{"compound": "BaScPuO6", "space_group": "No. 163", "method": "ML-HSE", "clamped-ion dielectric permittivity ε(∞)": 4.0}
{"compound": "InCuWS4", "space_group": "No. 23", "method": "ML-r²SCAN", "electronic part of the relative permittivity at the r²SCAN level": 6.9}
{"compound": "NaH2NO4·2H2O", "space_group": "No. 19", "method": "ML-HSE", "clamped-ion dielectric permittivity ε(∞)": 2.1}
{"compound": "SbGeAsSi", "space_group": "No. 9", "method": "ML-r2SCANh", "clamped-ion dielectric permittivity ε(∞)": 13}